Read every value below as a machine-learned estimate of what the stated method would give, not as a calculation or measurement. Some random noise has been added.

Going by ML-HSE06, the defect binding energy (pair and separate parts all uncharged, positive means bound) for one O atom in place of a host As atom immediately neighbouring Zn substituting for B in zinc-blende BAs should be about 2.73 eV.
We consider a complex of one Se atom in place of a host O atom and an extra Cl atom between lattice sites at nearest-neighbour separation in α-Al2O3, for which the ML-HSE06 binding energy (drop in energy from two distant neutral defects to one neutral pair) is about 0.5 eV.
Q: What is the ML-HSE06 neutral-pair binding energy (positive when the pair is more stable than its separate neutral parts) for As at a site normally held by O adjacent to a single Ga atom replacing Zr in monoclinic ZrO2? A: about 2.2 eV.
For the P-on-S substitution directly beside F occupying one S site in monolayer MoS2, the pair binding energy (energy of the isolated neutral defects minus that of the neutral pair) at the ML-HSE06 level of theory is 1.6 eV.
ML-HSE06 | an extra Sc atom between lattice sites with substitutional Br on the O site as its nearest neighbour in SiO2 | binding energy (neutral pair relative to its separate neutral parts, positive if bound) | about -1.3 eV
As for Zr at an interstitial site paired with the Sr-on-Zr substitution at nearest-neighbour distance in monoclinic ZrO2, the neutral-pair binding energy with ML-HSE06 comes out at 6.45 eV.
System: Ge substituting for W with a single Al adatom as its nearest neighbour in monolayer WSe2 (remark: all defects neutral); functional: ML-HSE06; binding energy: about 3.0 eV.
For Ag substituting for Ga and Re on the Ga sublattice in adjacent positions in the GaP (F-43m) lattice, ML-HSE06 gives the binding energy (separated minus paired, all defects neutral) as 0.8 eV.
The value we adopt for the ML-HSE06 pair binding energy of a defect pair in zinc-blende ZnSe with Au at a site normally held by Zn next to an interstitial Zr atom (remark: all defects neutral) is 3.1 eV.
For Li at an interstitial site and the Cl-on-O substitution on neighbouring sites in monoclinic ZrO2, the ML-HSE06 neutral-pair binding energy (positive when the pair is more stable than its separate neutral parts) is -0.1 eV.
Within the ML-HSE06 approximation, the pair binding energy (neutral charge states, negative if unbound) for the nearest-neighbour pair of substitutional H on the O site and Bi on the O sublattice in La2O3 takes the value 0.5 eV.
The defect-pair binding energy (all species neutral, positive for attraction) for Sc2O3 containing an interstitial Li atom and the S_i defect as nearest neighbours, according to ML-HSE06, is 3.3 eV.
ML-HSE06 puts the neutral-pair binding energy (positive when the pair is more stable than its separate neutral parts) for an interstitial Al atom and Cu on the Zn sublattice on neighbouring sites in ZnO (P63mc) at about 3.9 eV.
In the case of SrTiO3 containing Ru substituting for Ti and substitutional P on the O site as nearest neighbours, the association energy (energy released on pairing, with all species neutral) from ML-HSE06 is about 2.02 eV.
The association energy (energy released on pairing, with all species neutral) obtained with ML-HSE06 for a single Na interstitial immediately neighbouring a single Pt interstitial in Al2O3 (C2/m) is about 1.6 eV.
Our ML-HSE06 estimate of the neutral binding energy (referenced to the two isolated neutral defects, positive if pairing is favoured) for the Ni_i defect paired with one F atom in place of a host P atom at nearest-neighbour distance in GaP is 1.7 eV.
Note on one H atom adsorbed on the sheet directly beside one Ni atom adsorbed on the sheet in monolayer MoSe2 (remark: all defects neutral): pair binding energy with ML-HSE06 is 1.1 eV.
Note on the Br_Sb substitutional defect next to the N_i defect in GaSb (F-43m): defect-pair binding energy (all species neutral, positive for attraction) with ML-HSE06 is about 1.4 eV.
